Estimates from a network trained on simulations

formula	space group	functional	remark	result
Ru(0001) on TiO2-ended BaTiO3(001) (cubic perovskite structure)	-	ML-r2SCAN+rVV10 with HSE06 band edges	-	Φ_Bn 0.16 eV
interface between Cu(001) and TiO2(100) (rutile structure)	-	ML-r2SCAN+rVV10	this method failed a lab check	separation work 0.89 J m⁻²
amorphous Ni95P5 oxide	-	ML-r2SCAN+rVV10	a learned potential made the glass	tensile modulus 102 GPa
Zr6IrZn5	Cmmm	ML-PBEsol	-	elastic shear modulus 41.4 GPa